Surrogate-model predictions

Q: What does ML-estimated r2SCAN+rVV10 give for P6/mmm TaB2(0001) on I4/mmm NbGa3(112)?
A: The work of separation is 4.3 J/m².

Task: estimate the ML-estimated r2SCAN+rVV10 result for P63/mmc Cr2AlC(10-10) on P63/mmc PdTe(10-10).
Answer: work of separation 1.38 J/m²

Task: estimate the ML-estimated r2SCAN+rVV10 result for C2/m CoGe(001) on Fm-3m Mg2Ge(110) (remark: this method failed a lab check: work of separation).
Answer: work of separation 2.24 J/m²

Task: estimate the ML-estimated r2SCAN+rVV10 result for a film of tetragonal Hf$_{3}$Si$_{2}$(110) on α-Co$_{2}$Si(001).
Answer: work of separation 4.86 J/m²